Surrogate-model predictions

- SiC (space group P63mc), Co migration by the interstitial mechanism, 4H, charge 0: ML-estimated r2SCAN migration barrier 1.57 eV